ML estimates (not simulated directly):

With ML-DFT-r2SCAN, we obtain for the (110) surface of MgTcPd4 in I4/mcm a surface energy per unit area of 1.63 J/m^2.